Estimates, from a fitted model

# ML-estimated bulk modulus B [GPa]; ML-estimated enthalpy of formation ΔH_f [eV/atom]; ML-estimated shear modulus [GPa]
GeOI2 11.6 -0.82 7.0
Pmmn ScOI 38.3 -2.81 23.7
YbIn3Ni6 130 -0.31 50
Ti0.62Zr0.38SiO4 210 -3.31 98
BaAu3 63 -0.49 18.8
P4H4NClO6 18.0 -1.40 10.9
CaHfGe2O7 130 -2.78 51
LaMnO4 107 -2.63 45.2
Al0.91Ga0.09N 206 -1.56 126
Na2CuO4 44.7 -1.04 21.9
Ba0.57Ce0.43 12.0 -0.03 7.1
FePbO3 133 -1.41 55
CuO3 29.9 -0.17 25.3
FeH2Nb2O10P2 73 -2.22 36.5
Ti0.4Fe1.6O3 (No. 148) 193 -2.05 72
K2FeCr2O8·2H2O 34.9 -1.62 17.3
LiPt2Mo3 215 -0.23 74
Ba2Y0.8Pr0.2Cu3O6.85 111 -2.14 61
Ni0.25Pd0.75 186 -0.04 59
As9Al7Se20 (No. 4) 19.3 -0.55 12.7
VWF6 21.1 -2.76 23.0
TmOs4P12 197 -0.62 106
NH4V4O6Br 78 -1.78 40.0
Tl4Se5O12 (No. 15) 27.2 -0.93 12.1
Lu2.87N0.13In 65 -0.50 33.1
B12SnC2 191 -0.06 159
Pt3C4 209 0.30 80
Zn(RhSb3)4 99 -0.32 46.5
Sr0.024Zn0.96Cu0.006Pb0.01CO3 123 -1.70 50.0
Na0.62Ca0.46Mg0.38Ti0.54Si2O6 106 -3.12 56
ScNi0.6Pt2.4 203 -0.91 96
HfAlYTi (No. 229) 79 -0.28 41.5